MgY2O4 (space group Cmcm), at 300 K
functional: ML-r2SCAN
isochoric heat capacity: 2.55 MJ/(m³ K)

LiMg2GaS4 (space group I-42m), evaluated at temperature T = 300 K
functional: ML-r2SCAN
isochoric heat capacity: 1.69 MJ/(m³ K)

Sm3CuSiS7 (space group P63), evaluated at temperature T = 300 K
functional: ML-r2SCAN
isochoric heat capacity: 1.77 MJ/(m³ K)

Li16Ta2SeN8 (space group R-3), evaluated at temperature T = 300 K
functional: ML-r2SCAN
isochoric heat capacity: 2.82 MJ/(m³ K)

BaGeSi2O6 (space group Cmcm), evaluated at temperature T = 300 K
functional: ML-r2SCAN
isochoric heat capacity: 1.92 MJ/(m³ K)

Mg2GaSbO6 (space group R3), evaluated at temperature T = 300 K
functional: ML-r2SCAN
isochoric heat capacity: 2.93 MJ/(m³ K)

Ge2Te (space group Cmcm), at 300 K
functional: ML-r²SCAN+rVV10
isochoric heat capacity: 1.40 MJ/(m³ K)

Ag2ZnSnSeS3 (space group Cm), evaluated at temperature T = 300 K
functional: ML-r²SCAN+rVV10
isochoric heat capacity: 1.65 MJ/(m³ K)

ZnGaFeO4 (space group Imma), evaluated at temperature T = 300 K
functional: ML-r²SCAN+U
isochoric heat capacity: 3.02 MJ/(m³ K)

Li3Ca2PaSe6 (space group C2/m), evaluated at temperature T = 300 K
functional: ML-r²SCAN+rVV10
isochoric heat capacity: 1.69 MJ/(m³ K)

Na2HgSiTe4 (space group P-1), evaluated at temperature T = 300 K
functional: ML-r²SCAN+rVV10
isochoric heat capacity: 1.25 MJ/(m³ K)

Ga2GeTe (space group Pmc21), at 300 K
functional: ML-r²SCAN+rVV10
isochoric heat capacity: 1.49 MJ/(m³ K)

Cu2ZnScTe2S2 (space group C2/m), evaluated at temperature T = 300 K
functional: ML-r2SCAN
isochoric heat capacity: 1.73 MJ/(m³ K)

MgAg2GeSe3S (space group P21/c), evaluated at temperature T = 300 K
functional: ML-r2SCAN
isochoric heat capacity: 1.58 MJ/(m³ K)

RbLiTe (space group P4/nmm), evaluated at temperature T = 300 K
functional: ML-r²SCAN+rVV10
isochoric heat capacity: 1.23 MJ/(m³ K)

CoAuF6 (space group P21/c), evaluated at temperature T = 300 K
functional: ML-r2SCAN
isochoric heat capacity: 2.60 MJ/(m³ K)

CaYbSi4N7 (space group P21/c), evaluated at temperature T = 300 K
functional: ML-r2SCAN
isochoric heat capacity: 2.25 MJ/(m³ K)

Ba7Re7As7WO52 (space group P63/mmc), evaluated at temperature T = 300 K
functional: ML-r2SCAN
isochoric heat capacity: 2.06 MJ/(m³ K)

InGa3F12 (space group R-3c), evaluated at temperature T = 300 K
functional: ML-r2SCAN
isochoric heat capacity: 2.76 MJ/(m³ K)

Be3InSi4PS10 (space group P21/m), at 300 K
functional: ML-r2SCAN
isochoric heat capacity: 1.57 MJ/(m³ K)

Ba4SrSn2SeS8 (space group Pnma), evaluated at temperature T = 300 K
functional: ML-r²SCAN+rVV10
isochoric heat capacity: 1.35 MJ/(m³ K)

Ca3Ti2O7 (space group Fmm2), at 300 K
functional: ML-r2SCAN
isochoric heat capacity: 2.75 MJ/(m³ K)

Mg7Ti8Ga2NiB14O48 (space group P-1), at 300 K
functional: ML-r2SCAN
isochoric heat capacity: 2.79 MJ/(m³ K)

MnMo2O6 (space group P-1), at 300 K
functional: ML-r²SCAN+U
isochoric heat capacity: 2.66 MJ/(m³ K)